Estimates for ideal, clean interfaces

Compound & Method & Remark & Work per unit area to separate the interface into two free surfaces [J/m²] \\
\hline
body-centered cubic Mo (110)/cubic BaS (100) & ML-predicted r2SCAN+rVV10 & this method failed a lab check: work of separation & 1.2 \\